Output of a DFT surrogate for materials that may not exist

Crystal & Symmetry & System & Method & Remark & Result \\
\hline
a-SiO$_2$/a-HfO$_2$ interface with Po–V oxide interlayer (cation ratio 75:25) & - & - & ML-DFT (r2SCAN) & a learned potential made the glass; this method failed a lab check; the HfO2 is largely crystalline & V$_{th}$ shift -0.856 V \\
AlIn$_3$P$_4$ & I-42m, #121 & - & ML-DFT (r2SCAN) & without LO-TO splitting & ω$_{max}$(Γ) 403 cm⁻¹ \\
amorphous SrSiON (23.8 at.% Sr, 21.1 at.% Si, 33 at.% O and 22 at.% N) & - & - & ML-hybrid DFT (HSE06) & a learned potential made the glass & estimated gap with tail states 3.38 eV \\
copper selenophosphate & Pmn2$_1$, #31 & antimony at the selenium position (Sb$_{\mathrm{Se}}$), in the growth regime where the defect forms most readily & ML-r²SCAN with HSE06 band edges & further charges may be stable & formation energy with the Fermi level at midgap 1.58 eV \\
(112) Ba$_2$C$_4$Pd surface & I4/mmm, #139 & - & ML-DFT (r2SCAN) & - & surface energy 0.46 J/m² \\
amorphous phosphorus aluminum strontium barium oxide (Al/(P+Al+Sr+Ba) = 0.23, Sr/(P+Al+Sr+Ba) = 0.21, Ba/(P+Al+Sr+Ba) = 0.12) & - & - & ML-DFT (r2SCAN) & a learned potential made the glass & static dielectric constant ε$_0$ 7.9 \\
(001) beta-potassium chromate surface & - & from the bulk band edges & ML-hybrid DFT (HSE06) & - & E$_{vac}$ − E$_{VBM}$ 6.54 eV \\
ZrAsS & P4/nmm & (112) surface & ML-r²SCAN+rVV10 & - & workfunction 4.19 eV \\
Ag$_3$I$_6$MnO$_{18}$ & P-1, #2 & - & ML-DFT (r2SCAN) & - & average electron effective mass 8.4 mₑ \\
interface between LaHf and Al$_2$O$_3$ & - & - & ML-DFT (r2SCAN) & a learned potential made the glass & work of separation W$_{sep}$ without relaxation 2.91 J/m² \\
F-43m BP(111)B/P4$_2$/mnm RuS$_2$(100) interface & - & - & ML-r²SCAN+rVV10 & this method failed a lab check & W$_{sep}$ 2.01 J/m² \\
In$_{0.75}$Al$_{0.25}$As$_{0.125}$Sb$_{0.875}$/Hg$_{0.5}$Mg$_{0.5}$S$_{0.25}$Te$_{0.75}$ heterojunction, strained to InSb (110) & - & - & ML-HSE06 + SOC & this method failed a lab check & CBO (second layer − the first layer) -0.07 eV \\
Rb8GaAuI10 & I4/mmm & - & ML-r²SCAN+rVV10 & - & estimated VBM–CBM gap 2.68 eV \\
amorphous SiMgON (28.5 at.% Si, 10.5 at.% Mg, 48.2 at.% O and 12.8 at.% N) & - & - & ML-DFT (r2SCAN) & a learned potential made the glass & ΔE$_{form}$ -2.47 eV per atom \\
S$_{20}$Sn$_9$Ti & C2/m, #12 & Sn–Ti exchange defect, charge: 0 & ML-DFT (r2SCAN) & - & swap energy ΔE$_{swap}$ for two nearby atoms -0.03 eV \\
Br$_6$Na$_2$ScTl & R-3, #148 & - & ML-r²SCAN+rVV10 & - & average electron effective mass 3.5 mₑ \\